Estimates from a network trained on simulations

- ZrC(100)/ML PdSe₂ junction: ML-r2SCAN+rVV10 work of separation without relaxation 1.30 J m⁻²